All values below are estimates from a machine-learned model of what the named method would give, not calculations or measurements. Some random noise has been added.

Method: ML-HSE06; property: binding energy (energy released when two neutral defects form a neutral pair); structure: a defect pair in SiGe (F-43m) with substitutional Bi on the Ge site next to substitutional Se on the Ge site; value: 0.2 eV.
The ML-HSE06 prediction for the binding energy (neutral pair relative to its separate neutral parts, positive if bound) of interstitial Zn in the first coordination shell of a single P atom replacing Ge in Ge (Fd-3m) is about 0.9 eV.
Checked the ML-HSE06 neutral-pair binding energy (positive when the pair is more stable than its separate neutral parts) for Pt on the Ge sublattice adjacent to Cr at an interstitial site in Ge (Fd-3m) and got 1.6 eV.
Going by ML-HSE06, the incremental binding energy (separate cluster and interstitial minus the combined complex, all neutral) for an extra Nb atom between lattice sites held at the vacancy-centred Bi4V cluster in Si should be 0.5 eV.
What does ML-HSE06 give for the neutral-pair binding energy (positive when the pair is more stable than its separate neutral parts) of the Ru_i defect paired with the Na-on-Ge substitution at nearest-neighbour distance in SiGe (F-43m)? 2.8 eV.
Going by ML-HSE06, the pairing energy (isolated neutral defects minus neutral pair, positive if bound) for Te at a site normally held by Si as a nearest neighbour of Sb on the Si sublattice in Si should be -0.1 eV.
The entry for an extra O atom between lattice sites trapped by a single In3V defect in Si (remark: all defects neutral) records the ML-HSE06 stepwise interstitial binding energy as 2.0 eV.
The pair binding strength (energy by which the neutral pair lies below its separate neutral constituents) that ML-HSE06 assigns to SiGe (F-43m) containing a single Li interstitial and the Hf_Si substitutional defect as nearest neighbours is 0.2 eV.
[ML-HSE06] The binding energy (cost of moving the two defects far apart, all species neutral) for Pt on the Si sublattice and substitutional Zn in adjacent positions in the silicon lattice is 0.54 eV.
According to ML-HSE06, the trapping energy (energy released when the neutral cluster binds one more neutral interstitial) for the complex formed when the Pt interstitial joins a dopant-vacancy complex of composition Mg4V in silicon equals 2.64 eV.
